Values estimated by a neural network (not first-principles results)

Compound; Symmetry; Theory; ħω_p [eV]
Mn2Ag3Cl2OF7; C2/m; ML-r2SCAN+U; 0.93
MgIrSn3; C2/m; ML-r²SCAN; 3.44
Ba2CaMg16; R3m; ML-r²SCAN; 3.02
Li3Bi2Te; #129; ML-r2SCAN+rVV10; 6.38
ZrIr5P; #123; ML-r²SCAN; 4.96
SrMg4Au5; #123; ML-r²SCAN; 6.58
Ti2TaN2; #139; ML-r²SCAN; 5.48
Dy4GaGe3; #25; ML-r²SCAN; 3.51
La4PdIn3; #123; ML-r²SCAN; 3.21
NbAl3Pd21Pt; #225; ML-r²SCAN; 3.37
BaPd4P2; P3212; ML-r²SCAN; 2.55
TiTa3Re4; #166; ML-r²SCAN; 5.70
Mn3Mg3Al8; #191; ML-r²SCAN; 3.15
Sc6TeS3; #14; ML-r²SCAN; 1.73
NiRuGa2; #123; ML-r²SCAN; 4.95
Y2Pd4Zn5; Fmmm; ML-r²SCAN; 3.70
Pd2VAs; Cmcm; ML-r²SCAN; 2.35
Ti2Ge2Mo6RhAu; #6; ML-r²SCAN; 3.07
Ti3Nb6V2Si; #71; ML-r²SCAN; 2.93
V4Ga2OBa; P-3m1; ML-r²SCAN; 2.40
La3MoPd12; #123; ML-r²SCAN; 3.02
SrMg2Pd3; #123; ML-r²SCAN; 5.49
KRu2S2; #139; ML-r²SCAN; 3.22
Ba2Zn2In3; #63; ML-r²SCAN; 2.74
F3In9Zn2; #71; ML-r²SCAN; 4.65
La14Mg21Sn8BiPt2; #164; ML-r²SCAN; 1.63
AlVRh2Cu2In2; #115; ML-r²SCAN; 2.81
W5Sn3B; #193; ML-r²SCAN; 3.41
La5CoBi2; #55; ML-r2SCAN+rVV10; 1.76
TaTi2Al5; #139; ML-r²SCAN; 3.75
CrCoNi6; Amm2; ML-r²SCAN; 3.75
Co5InGa4; #123; ML-r²SCAN; 3.48